Machine-learning estimates, not calculations

| formula | theory | ideal work of separation [J/m2] |
|---|---|---|
| tantalum trisulfide (10-2) (P2_1/m)/zirconium dihydride (101) (I4/mmm) interface | ML-estimated r2SCAN+rVV10 | 1.16 |
| Cu15Si4(100) (I-43d)/chromium(100) (Im-3m) interface | ML-estimated r2SCAN+rVV10 | 3.14 |